- tetragonal TaMn<sub>2</sub>Al<sub>15</sub>Zn<sub>12</sub>Sn [#121]: ML-r2SCAN meta-GGA optical reflectivity R at 450 nm 69.3 %
- monoclinic ZnCrTiSe<sub>3</sub>S [#12]: ML-r²SCAN+rVV10 optical reflectivity R at 450 nm 30.8 %
- Mg2YS3 [I41/amd]: ML-r2SCAN meta-GGA optical reflectivity R at 450 nm 9.9 %
- ScTi2GaN [P4/mmm]: ML-r2SCAN meta-GGA optical reflectivity R at 450 nm 53.7 %
- tetragonal Ta<sub>6</sub>Mn<sub>2</sub>Zn<sub>12</sub>NiPt<sub>3</sub> [#123]: ML-r2SCAN meta-GGA optical reflectivity R at 450 nm 51.1 %
- ScInAl2 [Pmmm]: ML-r2SCAN meta-GGA optical reflectivity R at 450 nm 61.0 %
- monoclinic Ti<sub>2</sub>Si<sub>6</sub>Pt [#12]: ML-r2SCAN meta-GGA optical reflectivity R at 450 nm 52.2 %
- hexagonal Tm<sub>5</sub>Ga<sub>3</sub>As [#193]: ML-r2SCAN meta-GGA optical reflectivity R at 450 nm 44.5 %